1. CoMoC2O4N2H8 [P21/c]: ML-HSE estimated bandgap 3.9 eV
2. YBi<sub>7</sub>Fe<sub>8</sub>S<sub>24</sub> [Pm, no. 6]: ML-GW (G0W0 from r²SCAN) estimated bandgap 1.1 eV
3. Hf<sub>4</sub>MoN<sub>4</sub> [I4/m, no. 87]: ML-HSE estimated bandgap 0.0 eV
4. ClTa<sub>4</sub>Te<sub>4</sub> [Imma, no. 74]: ML-HSE estimated bandgap 0.0 eV